{"formula": "a-Si0.72Ca0.2B0.08O0.862N0.599", "xc": "ML-r2SCAN with HSE06's shift", "remark": "a learned potential made the glass; this method failed a lab check", "predicted optical band gap (Tauc) [eV]": 5.3}
{"formula": "amorphous 67.9TiO2·23.7Ta2O5·4.5Sc2O3·3.8ZrO2", "xc": "ML-r2SCAN with HSE06's shift", "remark": "a learned potential made the glass; this method failed a lab check", "predicted optical band gap (Tauc) [eV]": 4.2}
{"formula": "a-Ge39Te21Se23S17", "xc": "ML-r2SCAN with HSE06's shift", "remark": "a learned potential made the glass; this method failed a lab check", "predicted optical band gap (Tauc) [eV]": 0.9}
{"formula": "amorphous Al61Zr39 oxynitride with 46% N", "xc": "ML-r2SCAN with HSE06's shift", "remark": "a learned potential made the glass; this method failed a lab check", "predicted optical band gap (Tauc) [eV]": 3.6}
{"formula": "a-Ag29Si27S44", "xc": "ML-r2SCAN with HSE06's shift", "remark": "a learned potential made the glass; this method failed a lab check", "predicted optical band gap (Tauc) [eV]": 1.8}
{"formula": "amorphous 33.3Al2O3·54.7SiO2·12SrO", "xc": "ML-r2SCAN with HSE06's shift", "remark": "a learned potential made the glass; this method failed a lab check", "predicted optical band gap (Tauc) [eV]": 6.2}
{"formula": "amorphous 56ZrO2·34.1HfO2·6La2O3·3.8Sc2O3", "xc": "ML-r2SCAN with HSE06's shift", "remark": "a learned potential made the glass; this method failed a lab check", "predicted optical band gap (Tauc) [eV]": 5.2}
{"formula": "a-Ga14Sb8Te78", "xc": "ML-r2SCAN with HSE06's shift", "remark": "a learned potential made the glass; this method failed a lab check", "predicted optical band gap (Tauc) [eV]": 0.6}
{"formula": "amorphous 80.2Nb2O5·19.8GeO2", "xc": "ML-r2SCAN with HSE06's shift", "remark": "a learned potential made the glass; this method failed a lab check", "predicted optical band gap (Tauc) [eV]": 4.2}
{"formula": "a-Si0.61Mg0.39O0.873N0.491", "xc": "ML-r2SCAN with HSE06's shift", "remark": "a learned potential made the glass; this method failed a lab check", "predicted optical band gap (Tauc) [eV]": 5.1}
{"formula": "amorphous Al62In29C9 oxide", "xc": "ML-r2SCAN with HSE06's shift", "remark": "a learned potential made the glass; this method failed a lab check", "predicted optical band gap (Tauc) [eV]": 3.8}
{"formula": "amorphous 58.7Nb2O5·41.3TiO2", "xc": "ML-r2SCAN with HSE06's shift", "remark": "a learned potential made the glass; this method failed a lab check", "predicted optical band gap (Tauc) [eV]": 4.1}
{"formula": "a-Si0.51Y0.29Ca0.12Nb0.08O0.925N0.567", "xc": "ML-r2SCAN with HSE06's shift", "remark": "a learned potential made the glass; this method failed a lab check", "predicted optical band gap (Tauc) [eV]": 3.8}
{"formula": "amorphous 57SiO2·43TiO2", "xc": "ML-r2SCAN with HSE06's shift", "remark": "a learned potential made the glass; this method failed a lab check", "predicted optical band gap (Tauc) [eV]": 4.6}
{"formula": "amorphous Si38Hf13Te49", "xc": "ML-r2SCAN with HSE06's shift", "remark": "a learned potential made the glass; this method failed a lab check", "predicted optical band gap (Tauc) [eV]": 1.2}
{"formula": "a-Zr29Sb58Se13", "xc": "ML-r2SCAN with HSE06's shift", "remark": "a learned potential made the glass; this method failed a lab check", "predicted optical band gap (Tauc) [eV]": 1.3}